formula & symmetry & method & ρ [g cm⁻³] \\
\hline
AgMnSc2N & P4/mmm & ML-r²SCAN & 5.73 \\
K3GeSbMoO6 & P-1 & ML-r2SCAN+rVV10 & 4.18 \\